Estimates, from a fitted model

# ML-estimated bandgap [electron volts]; ML-estimated high-frequency dielectric constant; ML-estimated volume per atom [Å³]
strontium tin selenide (Sr₂SnSe₄), 1.85, 5.5, 30.1
Li₂.₉₅Al₂.₀₅TeO₆, 4.67, 3.10, 10.95
Pb₀.₆Ba₀.₄FI, 3.09, 4.69, 28.0
Te₅Sn, 0.38, 27.5, 33.4
lithium gallium indium antimonide (Li₃Ga₀.₇In₀.₃Sb₂) (P2₁/c), 0.85, 10.6, 21.8
GaMgSbS (R3m), 1.52, 7.3, 25.7
EuAs₀.₀₆P₀.₉₄O₄ (I4₁/amd), 3.40, 3.48, 12.00
Sc₂SbSeBr₇, 2.37, 4.73, 30.5
Bi2Te2.95Se0.05, 0.18, 34.8, 33.7
YPO, 1.00, 8.4, 16.34
Sr₂Ni₀.₃₅Zn₀.₆₅TeO₆, 3.93, 3.72, 12.60
manganese thallium selenide (Mn₃Tl₂Se₄), 1.50, 8.3, 24.8
GaAs₀.₉Bi₀.₁, 0.82, 12.6, 23.4
samarium thulium sulfide (SmTmS₃), 2.19, 6.7, 22.4
Lu0.8Y0.2OF, 6.93, 3.18, 12.80
BiCuTeBr₂, 0.92, 9.2, 28.8